ML-r2SCAN predicts that YGa2/β-Ga2O3(100) has an interfacial energy of -1.4 J/m2.
ML-r2SCAN predicts that CaAg/InAlAs2(001) has an interfacial energy of -1.1 J/m2.
ML-r2SCAN predicts that HfSi2/β-Ga2O3(001) has an interfacial energy of -1.1 J/m2.
ML-r2SCAN gives Ti2Ga on CdS(0001) an interfacial energy of -0.6 J/m2.
ML-r2SCAN predicts that Ni5Ga3/H-terminated diamond(111) has an interfacial energy of 0.4 J/m2.
ML-r2SCAN gives MgCu2/GaSb(110) an interfacial energy of 0.5 J/m2.
ML-r2SCAN predicts that NbAl3 on diamond(111) has an interfacial energy of 3.3 J/m2.
ML-r2SCAN gives YIn3/H-terminated diamond(001) an interfacial energy of 0.9 J/m2.
ML-r2SCAN gives Ru2Si on SiGe(001) an interfacial energy of 0.2 J/m2.
ML-r2SCAN predicts that Nb3In/GaN(10-10) has an interfacial energy of 1.0 J/m2.
ML-r2SCAN predicts that Yb3Si5/GaN(10-10) has an interfacial energy of 0.9 J/m2.
ML-r2SCAN predicts that ErS/diamond(111) has an interfacial energy of 3.1 J/m2.
ML-r2SCAN gives Ti3Au on Ga2AsP(110) an interfacial energy of 0.0 J/m2.
ML-r2SCAN gives LaTe/GaAs(001) an interfacial energy of 0.1 J/m2.
ML-r2SCAN predicts that PdGe/InGaP2(110) has an interfacial energy of 0.7 J/m2.
ML-r2SCAN gives V on diamond(111) an interfacial energy of 2.1 J/m2.